Estimates from a network trained on simulations for materials that may not exist (not simulated directly).

ML-r2SCAN gives WAl [P42mc, no. 105] a K0 of 204 GPa. ML-r2SCAN+rVV10 gives KZn4AsP2 [R-3m, no. 166] (calculated at 300 K) an isotopically pure lattice thermal conductivity of 1.83 W/(m·K). ML-r2SCAN+rVV10 gives FePd (001) grown on MoB2 (01-12), fit 4 (remark: this method failed a lab check) a work per unit area to separate the interface into two free surfaces of 4.32 J/m2. ML-r2SCAN+rVV10 predicts that a stack of two AgGaP2S6 monolayers (remark: this method failed a lab check) has an energy per unit area required to separate the layers of 0.263 J/m2. ML-DD-RSH-CAM predicts that the point defect Cu_Ag in Li2AgCuS2 [Ibam, no. 72] (remark: further charges may be stable) has a trap level Et − Ev (−/0) of 2.78 eV. ML-r2SCAN gives the (11-1) surface of Bi3TaO7 [P-1] an ionization energy of 5.43 eV. ML-r2SCAN+rVV10 gives glassy AlHfTiON (20.3 at.% Al, 9.4 at.% Hf, 9.4 at.% Ti, 46.9 at.% O and 14 at.% N) (remark: a learned potential made the glass) an E-modulus of 160 GPa. ML-r2SCAN predicts that YMg2Ag (110) [Cmcm, no. 63] has a surface energy of 1.00 J/m2.